Properties predicted by machine learning for possibly hypothetical materials:

| Crystal | Space group | Case | Theory | Remark | Result |
|---|---|---|---|---|---|
| Rb3Sb2I6Br3 | P-3m1 | - | ML-HSE06 | - | estimated band gap 1.90 eV |
| I$\bar{4}$3d thorium(IV) phosphide (110)/P6/mmm lithium nitride (10$\bar{1}$0) heterostructure | - | - | ML-r²SCAN+rVV10 with HSE06 band edges | - | valence offset (film less substrate) 0.68 eV |
| Al0.125Ga0.875As0.625P0.375/Ge on GaP(001) | - | - | ML-HSE06 + spin-orbit coupling | this method failed a lab check | hole barrier from the first layer into the second -0.92 eV |
| I4/mmm OsAl$_{2}$(110)/Fd$\bar{3}$m zinc thioaluminate (110) heterostructure | - | - | ML-r²SCAN+rVV10 with HSE06 band edges | - | valence offset (film less substrate) 1.91 eV |
| Cu$_{2}$LiSbS$_{4}$ | I$\bar{4}$, #82 | - | ML-r²SCAN | - | mean lattice thermal conductivity with one isotope of each element at 300 K by the Boltzmann equation in r2SCAN 4.7 W/(m K) |
| Cmce cobalt digermanide (201) with a Fm$\bar{3}$m rubidium selenide (110) overlayer | - | - | ML-r²SCAN+rVV10 | this method failed a lab check | work of separation 0.80 J/m² |
| Hf5Si3 on BP(110) | - | - | ML-r²SCAN | - | interface energy 1.15 J/m² |
| BaYCa3GaO7(11-20) surface | P63mc, #186 | from the bulk band edges | ML-r²SCAN | - | ionization energy 4.42 eV |
| NiCaSi$_{2}$ | Cmcm, #63 | - | ML-r²SCAN | - | formation energy -0.60 eV per atom |
| Ni2FeF6 | P42/mnm | - | ML-r²SCAN+U | - | hole mass 27.9 m_e |
| BaKB$_{5}$O$_{9}$ | P2$_{1}$/c, #14 | - | ML-r²SCAN | - | electron effective mass 0.62 electron masses |
| Cmc2$_{1}$ Bi$_{2}$GeO$_{5}$(100) covered by Fm$\bar{3}$m copper(100) | - | - | ML-r²SCAN+rVV10 with HSE06 band edges | this method failed a lab check | electron barrier 0.60 eV |
| Bi$_{2}$Gd$_{4}$O$_{9}$ | I4/m, #87 | - | ML-DD-r²SCANH with spin-orbit coupling | - | estimated band gap 3.78 eV |
| Fe$_{4}$V$_{2}$Mn$_{2}$O$_{13}$ | Cmcm, #63 | - | ML-r²SCAN+U | without LO-TO splitting | highest zone-center phonon 863 cm⁻¹ |
| La8Si5As | I-4 | - | ML-r²SCAN | - | phonon-limited resistivity at 300 K 263 μΩ cm |
| P2$_{1}$/c zinc diarsenide (100)/Pnma calcium zirconate (010) heterostructure | - | - | ML-r²SCAN+rVV10 with HSE06 band edges | - | valence offset (film less substrate) 3.32 eV |
| RhLaTe | I4$_{1}$md, #109 | - | ML-r²SCAN+rVV10 | - | bulk modulus 94 GPa |
| indium phosphide (100)–VAu$_{2}$ interface | - | - | ML-r²SCAN with HSE06 band edges | this method failed a lab check | electron barrier 0.41 eV |
| GaAg$_{2}$BS$_{4}$ | I$\bar{4}$, #82 | H interstitial (H$_\text{i}$), Δμ at the growth limit of lowest defect ΔH$_{f}$ | ML-r²SCAN with HSE06 band edges | further charges may be stable | formation energy with Fermi level in mid gap 1.83 eV |
| C$_{4}$H$_{2}$ON$_{3}$ClF$_{6}$ | P$\bar{1}$, #2 | interstitial F (F$_\text{i}$), Δμ at the growth limit of lowest defect ΔH$_{f}$ | ML-r²SCAN+rVV10 with HSE06 band edges | further charges may be stable | formation energy with Fermi level in mid gap 1.29 eV |
| Zn$_{2}$Pd$_{8}$P | P4/mmm, #123 | - | ML-r²SCAN | - | estimated band gap 0.00 eV |
| P4mm lead titanate (100) with a Pnma nickel monosilicide (001) overlayer | - | - | ML-r²SCAN+rVV10 | this method failed a lab check | work of separation 1.82 J/m² |
| non-crystalline N$_{65}$Ta$_{18}$Fe$_{10}$Y$_{7}$ | - | - | ML-r²SCAN | a learned potential made the glass | density 7.54 g/cm³ |
| amorphous As52Al38Ta10 oxynitride with 15% N | - | - | an ML model of a learned potential | - | density 4.10 g/cm³ |